Estimates, from a fitted model

For each compound: ML-estimated bandgap [electronvolts]; ML-estimated enthalpy of formation from the elements [eV/atom]; ML-estimated thermal conductivity [W m⁻¹ K⁻¹]; ML-estimated melting temperature [K]; ML-estimated Debye temperature [K]
Nb2 O11 Pb1 V2 is 1.99, -2.46, 1.84, 1441, 360
Na1 O7 S2 Ta1 is 4.24, -2.01, 2.04, 1003, 311
Cl4 Cr1 Li1 O12 is 3.32, -0.43, 1.66, 361, 241
AlCl2.2I0.8 is 5.24, -1.54, 1.14, 390, 131
Cu1 Na2 Se2 is 1.34, -0.83, 1.11, 940, 224
Pb0.1Sn0.9Se0.05Te0.95 is 0.16, -0.31, 1.59, 997, 194
La1 O6 Sc3 is 5.73, -3.91, 4.21, 2504, 583
Sr4MoN4Cl2 is 2.65, -1.51, 2.06, 1465, 273
B0.8Al0.2N is 6.01, -1.33, 36.9, 1788, 1308
Tm1.6Ba0.4V2O7 is 1.23, -3.19, 1.72, 1872, 443
In1.49Ga0.51HgSe4 is 1.57, -0.57, 0.95, 1114, 179
Li1.88Na0.12CdSiS4 is 3.63, -1.15, 2.15, 1202, 316
K2Mo1.88W0.12Se2O11 is 3.30, -1.70, 1.39, 914, 274
GaAs0.79Bi0.21 is 0.49, -0.30, 6.5, 1100, 287
PbC0.43Te0.57O3 is 3.49, -1.30, 0.84, 1042, 209
Cu1 La4 S10 Sb2 is 1.73, -1.61, 0.84, 1389, 271
Gd2 Se4 Sn1 is 1.13, -1.58, 0.79, 1524, 214
O8 Pd1 Zn6 is 2.20, -1.52, 3.71, 1565, 418
CsNi is 1.52, 0.13, 3.09, 672, 101
FeSi0.92Ge0.08 is 0.18, -0.38, 7.0, 1594, 666
O6 Rb1 Sm2 Ta1 (P2_1/c, #14) is 4.51, -3.35, 1.51, 2255, 351
Cs2 Nb1 Te4 Tl1 is 1.51, -0.76, 0.436, 990, 99.9
Ag1 Al4 In1 O8 is 4.27, -2.82, 4.50, 1892, 544
Ge1 Li2 Se4 Sr1 (I-42m, #121) is 2.55, -1.27, 1.57, 1205, 235
Al1.3Sb0.7Te1.3Se1.7 is 1.33, -0.59, 0.91, 996, 183
C0.8Si0.2 is 3.55, -0.03, 402, 2366, 1396
K5InS4 (Pbca) is 3.00, -1.30, 1.35, 1140, 215
RbLaHgTe3 is 1.82, -1.14, 0.54, 1131, 130
Cs0.2Rb0.8GeBr3 is 2.60, -1.23, 0.426, 602, 136
In2 Na2 S6 Sn1 is 2.65, -0.90, 1.35, 966, 200
Ni0.9V0.1Cl2 (R-3m, #166) is 2.82, -1.08, 2.68, 942, 229
GaCrS2.88Se0.12 is 1.65, -0.91, 2.37, 1398, 311